ML estimates for materials that may not exist (not simulated directly)

Calculations on a Cu-on-Ge antisite defect (Cu_Ge) in La3CuGeS7 (P63) with ML-r²SCAN with HSE06 band edges (remark: further charges may be stable) yield a charge-state transition level (0/−) referenced to the VBM of 0.87 eV.

With ML-r²SCAN+rVV10 with HSE06 band edges, we obtain for a Np monovacancy (V_Np) in KAgNpS3 (Cmcm) (remark: further charges may be stable) a charge-state transition level (0/−) referenced to the VBM of 0.75 eV.

With ML-HSE, we obtain for Al substituting for Ge (Al_Ge) in Zn2Ge2AsP3 (C2) (remark: further charges may be stable) a charge-state transition level (0/−) referenced to the VBM of 0.02 eV.

Calculations on Se substituting for Br (Se_Br) in CaBr2·6H2O (P321) with ML-DD-RSH-CAM (remark: further charges may be stable) yield a charge-state transition level (0/−) referenced to the VBM of 3.63 eV.

Calculations on Mg substituting for Al (Mg_Al) in K3Al2As3 (P21/m) with ML-r²SCAN+rVV10 with HSE06 band edges (remark: further charges may be stable) yield a charge-state transition level (0/−) referenced to the VBM of 0.32 eV.

Calculations on C substituting for O (C_O) in rhombohedral DyOF with ML-HSE (remark: further charges may be stable; 4f levels left out) yield a charge-state transition level (0/−) referenced to the VBM of 3.53 eV.

Calculations on Ir substituting for Ti (Ir_Ti) in orthorhombic La2TiO5 with ML-HSE (remark: further charges may be stable) yield a charge-state transition level (0/−) referenced to the VBM of 2.98 eV.

Calculations on Mn substituting for Te (Mn_Te) in Cd3Te2Se (Cc) with ML-r²SCAN+rVV10 with HSE06 band edges (remark: further charges may be stable) yield a charge-state transition level (0/−) referenced to the VBM of 1.13 eV.

Calculations on a Na monovacancy (V_Na) in NaZn(CO3)(OH) (Pmn21) with ML-r²SCAN with HSE06 band edges (remark: further charges may be stable) yield a charge-state transition level (0/−) referenced to the VBM of 1.70 eV.

With ML-r²SCAN+rVV10 with HSE06 band edges, we obtain for Sn substituting for Sb (Sn_Sb) in CuSbSe2 (Pnma) (remark: further charges may be stable) a charge-state transition level (0/−) referenced to the VBM of 0.01 eV.

Calculations on N substituting for O (N_O) in BaAl4O7 (Pnma) with ML-r²SCAN with HSE06 band edges (remark: further charges may be stable) yield a charge-state transition level (0/−) referenced to the VBM of 2.46 eV.

With ML-DD-RSH-CAM, we obtain for a Ca monovacancy (V_Ca) in Ca4PtTi2O10 (Cmce) (remark: further charges may be stable) a charge-state transition level (0/−) referenced to the VBM of 1.15 eV.

With ML-r²SCAN with HSE06 band edges, we obtain for a F monovacancy (V_F) in RbMgF3 (Pm-3m) (remark: further charges may be stable) a charge-state transition level (0/−) referenced to the VBM of 8.55 eV.

With ML-HSE, we obtain for an O monovacancy (V_O) in YOF (R-3m) (remark: further charges may be stable) a charge-state transition level (0/−) referenced to the VBM of 6.07 eV.

With ML-r²SCAN with HSE06 band edges, we obtain for a Li-on-O antisite defect (Li_O) in Li2O2 (R3m) (remark: further charges may be stable) a charge-state transition level (0/−) referenced to the VBM of 2.19 eV.

Calculations on a N-on-Ba antisite defect (N_Ba) in Rb3Ba2ZnSbN4 (P21/m) with ML-r²SCAN with HSE06 band edges (remark: further charges may be stable) yield a charge-state transition level (0/−) referenced to the VBM of 0.99 eV.

Calculations on N on Se's site in Ba2P2Se6 (P21/c) with ML-r²SCAN+rVV10 with HSE06 band edges (remark: further charges may be stable) yield a charge-state transition level (0/−) referenced to the VBM of 0.87 eV.

With ML-HSE, we obtain for a S monovacancy (V_S) in Ba2Zn2O2SeS (P3m1) (remark: further charges may be stable) a charge-state transition level (0/−) referenced to the VBM of 2.88 eV.

Calculations on Tb substituting for Zn (Tb_Zn) in ZnSnSbAs (Cc) with ML-r²SCAN+rVV10 with HSE06 band edges (remark: further charges may be stable; 4f levels left out) yield a charge-state transition level (0/−) referenced to the VBM of 0.65 eV.

With ML-DD-RSH-CAM, we obtain for Ho on Te's site in K2Te3 (Cmc21) (remark: further charges may be stable; 4f levels left out) a charge-state transition level (0/−) referenced to the VBM of 1.12 eV.

Calculations on an O interstitial (O_i) in KSrDyWO6 (F-43m) with ML-r²SCAN with HSE06 band edges (remark: further charges may be stable; 4f levels left out) yield a charge-state transition level (0/−) referenced to the VBM of 2.41 eV.

Calculations on B substituting for Ge (B_Ge) in Ag2HgGeTe2Se2 (C2) with ML-r²SCAN+rVV10 with HSE06 band edges (remark: further charges may be stable) yield a charge-state transition level (0/−) referenced to the VBM of 0.03 eV.

With ML-r²SCAN with HSE06 band edges, we obtain for O substituting for P (O_P) in SrCa4P8 (C2/m) (remark: further charges may be stable) a charge-state transition level (0/−) referenced to the VBM of 1.33 eV.

Calculations on O vacancy in Sr2TiS8O28 (P21/c) with ML-r²SCAN with HSE06 band edges (remark: further charges may be stable) yield a charge-state transition level (0/−) referenced to the VBM of 3.62 eV.